Output of a DFT surrogate for real and hypothetical materials (not first-principles results).

formula	symmetry	case	functional	remark	result
tetragonal B22C7	#78	-	ML-r2SCAN+rVV10	-	bulk modulus K 256 GPa
rhombohedral Zr8CuSi8Ir7	#166	-	ML-r²SCAN	-	bulk modulus K 195 GPa
I4/mmm In(110) on Pm-3m Ni3Si(100), fit 4	-	-	ML-r2SCAN+rVV10	this method failed a lab check	work of separation 3.23 J/m^2
amorphous In56Zr28W16 oxide	-	-	ML-r2SCAN with HSE06's shift	a learned potential made the glass; this method failed a lab check	predicted Tauc band gap 3.76 eV
orthorhombic Ni3CuGa	#62	-	ML-r²SCAN	-	ρ(300 K) 11.0 μΩ·cm
monoclinic Th(SeO3)2	#14	-	ML-r²SCAN	-	hole mass 4.0 m0
cubic Co2MnAl(100) on a cubic SiC2N4(100) substrate	-	-	ML-r2SCAN+rVV10 with HSE06 band edges	this method failed a lab check	electron barrier height 3.07 eV
monoclinic HgGa2Se3	#12	-	ML-r²SCAN	-	ΔH_f -0.55 eV per atom
amorphous NdLaO3 on 4H-SiC	-	-	ML-r2SCAN with hybrid band edges	a learned potential made the glass; this method failed a lab check; 4f levels left out	electron injection barrier -0.09 eV
Fm-3m TiN(100) on F-43m ZnS(100)	-	-	ML-r2SCAN+rVV10 with HSE06 band edges	this method failed a lab check	electron barrier height 0.88 eV
amorphous As36Si20Te27Se17	-	-	ML-r2SCAN+D3	a learned potential made the glass	predicted electronic band gap ignoring tail states 1.42 eV
hexagonal CaCrGe3(0001) slab	#194	-	ML-r²SCAN	-	workfunction 3.49 eV
CaCuAs2O7	P21/c	-	ML-r²SCAN	without LO-TO splitting	highest optical phonon frequency at Γ 933 1/cm
body-centered cubic V	-	Sc at infinite dilution	ML-r²SCAN	-	solution enthalpy referenced to the pure solute element 1.41 eV
CuAl on diamond(111)	-	-	ML-r2SCAN with HSE06 band edges	this method failed a lab check	electron barrier height 4.41 eV
IrP2	P21/c	(011) surface	ML-r²SCAN	-	γ_surf 1.69 J/m^2
tetragonal Ba3Sr3Ga2As6O24	#121	-	ML-r²SCAN	-	electronic dielectric permittivity ε_el (r2SCAN meta-GGA) 3.03
Os(0001)/TaN(001) (rock salt type) interface	-	-	ML-r2SCAN+rVV10	this method failed a lab check	work of separation 4.25 J/m^2
CdC2O2As2H6I2	P-1	-	ML-r2SCAN+rVV10	without LO-TO splitting	highest optical phonon frequency at Γ 3395 1/cm
amorphous Se0.49Bi0.36As0.15	-	-	ML-r2SCAN with HSE06's shift	a learned potential made the glass; this method failed a lab check	predicted Tauc band gap 1.20 eV
Li4Pd3Ge4	P42/mcm	-	ML-r²SCAN	-	ρ(300 K) 26.3 μΩ·cm
W host with La solute at T = 650 K	-	-	ML-r²SCAN	-	GB segregation free energy -2.70 eV
orthorhombic CsCuO(100) deposited on cubic CdTe(110)	-	-	ML-r2SCAN+rVV10 with HSE06 band edges	-	valence band offset E_v(CsCuO) − E_v(CdTe) 0.51 eV
tetragonal Cd3Ag2HgGeTe6Se	#121	-	ML-r2SCAN+rVV10	without LO-TO splitting	highest optical phonon frequency at Γ 226 1/cm
monoclinic La3Ni2	#12	-	ML-r2SCAN, from the Fermi surface	-	average unscreened plasma frequency 2.64 eV
cubic BAs(110)/tetragonal ZrO2(100) stack	-	-	ML-r2SCAN+rVV10	this method failed a lab check	work of separation 1.05 J/m^2
hexagonal Ba2Cu3Ru(30-31) slab	#191	-	ML-r²SCAN	-	γ_surf 0.60 J/m^2
Cu(001) on Ti-ended Ti2SC(0001) (211 MAX structure)	-	-	ML-r2SCAN+rVV10	this method failed a lab check	work of separation 4.10 J/m^2
monoclinic Bi2Ti4O11(100) deposited on cubic HfPdSn(110)	-	-	ML-r2SCAN+rVV10 with HSE06 band edges	-	valence band offset E_v(Bi2Ti4O11) − E_v(HfPdSn) -2.85 eV
Zn3Cu3GeAu5	R3	-	ML-r²SCAN	-	ΔH_f -0.08 eV per atom
rhombohedral Y2Fe2Co2O(10-11) slab	#146	-	ML-r²SCAN	-	workfunction 2.99 eV
1L-GaTe/TiN(100)	-	-	ML-r2SCAN+rVV10 with HSE06 band edges	this method failed a lab check	electron barrier height 0.18 eV